Read every value below as a machine-learned estimate of what the stated method would give, not as a calculation or measurement. Some random noise has been added.

Density functional theory with ML-r2SCAN puts the interfacial work of separation (both surfaces relaxed, impurity retained by the one that binds it more strongly) for tungsten(110) bonded to N-ended tungsten carbide-structured tantalum nitride (10-12) with manganese at a coverage of 0.83 ML in between (remark: not checked against measurements) at 3.5 J m-2.
Entry for platinum(001) in contact with iridium oxide (100) across an interface containing nitrogen at a dose of 3.5e14 cm^-2 (remark: not checked against measurements): ML-r2SCAN work of separation after relaxation = 1.7 J m-2.
Density functional theory with ML-r2SCAN puts the relaxed work of adhesion for the ruthenium(0001)/calcium fluoride (111) interface with chlorine at 11.2 atoms per nm² (remark: not checked against measurements) at 0.03 J m-2.
ML-r2SCAN interfacial work of separation for a layer of iridium(001) on a substrate of yttrium oxide (110) with 2.5e14 sulfur atoms per square centimetre sandwiched between them (remark: not checked against measurements): 1.3 J m-2.
Note on the interface between bismuth(0001) and β-gallia-structured gallium oxide (100) containing a sheet density of 1.2e15 carbon atoms per cm² (remark: not checked against measurements): work of separation (relaxed separated slabs minus the joined interface, per unit area, with the impurity on its preferred side) with ML-r2SCAN is 0.1 J m-2.
The ML-r2SCAN prediction for the work of adhesion (energy per area to part the interface into relaxed surfaces, leaving the impurity where the energy is lower) of B-ended niobium diboride (0001) coated with gold(001), with zirconium at an areal density of 4.0 nm^-2 at the boundary (remark: not checked against measurements) is 2.4 J m-2.
Entry for ruthenium aluminide (110)/β-silicon nitride-structured silicon nitride (10-10) with sulfur at 6.3 atoms per nm² between film and substrate (remark: not checked against measurements): ML-r2SCAN relaxed work of separation (cost per unit area of detaching the film, with the impurity on the more favourable face) = 0.5 J m-2.
This section concerns lanthanum(001) on lanthanum oxide (0001) with magnesium at an areal density of 4.5 nm^-2 trapped beneath the film (remark: this method failed a lab check: a work of adhesion's change between two substrates), whose relaxed separation work in ML-r2SCAN+rVV10 is 1.1 J m-2.
For the vanadium(110)-on-rutile-structured titanium dioxide (100) interface carrying 4.9e14 atoms/cm² of carbon (remark: this method failed a lab check: a work of adhesion's change between two substrates), the relaxed film-substrate work of separation at the ML-r2SCAN+rVV10 level of theory is about 2.2 J m-2.
ML-r2SCAN predicts the relaxed separation energy per unit area for the strontium(111)/C-ended tungsten carbide (0001) interface with fluorine at 3/4 monolayer coverage (remark: not checked against measurements) to be 3.6 J m-2.
For the silver(001)/Sr-ended strontium hafnate (010) junction incorporating 12.0 atoms of zirconium per square nanometre (remark: this method failed a lab check: a work of adhesion's change between two substrates), the relaxed work of separation (impurity left on the energetically preferred surface) expected from ML-r2SCAN+rVV10 is about 2.3 J m-2.
ML-r2SCAN | aluminum(001) on rhenium diboride (10-10) with zirconium at 6.2 atoms per nm² where the two meet (remark: not checked against measurements) | relaxed separation work (lower of the values for leaving the impurity on the film or on the substrate) | 3.3 J m-2
